Surrogate-model predictions

## corundum-type Cr2O3 (0001) on hexagonal perovskite Ba5Nb4O15 (0001)
ML-predicted r2SCAN+rVV10 results
work of separation (WoS): 1.47 J/m^2

## Fm-3m YP(100) on C2/m Al2O3(100)
ML-predicted r2SCAN+rVV10 results
remark: this method failed a lab check: work of separation
work of separation (WoS): 0.47 J/m^2

## Ba(110) on Co-ended CoSi(111) (FeSi structure)
ML-predicted r2SCAN+rVV10 results
remark: this method has passed no lab check, and failed one on pairs that react
interfacial cleavage energy: 2.2 J/m^2

## tetragonal CuInS2 (110) on hexagonal CrSi2 (10-10)
ML-predicted r2SCAN+rVV10 results
work of separation (WoS): 1.68 J/m^2

## trigonal CaSb2O6 (10-11) on tetragonal Ga2Te5 (100)
ML-predicted r2SCAN+rVV10 results
work of separation (WoS): 0.38 J/m^2

## tetragonal SrTiN2 (001) on tetragonal CuInS2 (101)
ML-predicted r2SCAN+rVV10 results
work of separation (WoS): 0.68 J/m^2

## P63/mcm Ti5Si3(0001) on R-3m Th3N4(0001)
ML-predicted r2SCAN+rVV10 results
remark: this method failed a lab check: work of separation
work of separation (WoS): 2.15 J/m^2

## orthorhombic Ir2Si (001) on cubic PbTe (100)
ML-predicted r2SCAN+rVV10 results
remark: this method failed a lab check: work of separation
work of separation (WoS): 1.66 J/m^2

## Cmcm ScSi(010) on P4/nmm SmSF(001)
ML-predicted r2SCAN+rVV10 results
remark: this method failed a lab check: work of separation
work of separation (WoS): 1.38 J/m^2

## cubic YPt3 (100) on orthorhombic PtGeSe (010)
ML-predicted r2SCAN+rVV10 results
remark: this method failed a lab check: work of separation
work of separation (WoS): 2.3 J/m^2

## Ru (0001) on top of RhSi (001)
ML-predicted r2SCAN+rVV10 results
remark: this method has passed no lab check, and failed one on pairs that react
interfacial cleavage energy: 4.17 J/m^2

## orthorhombic NiGe (001) on delafossite PtCoO2 (11-20)
ML-predicted r2SCAN+rVV10 results
work of separation (WoS): 2.57 J/m^2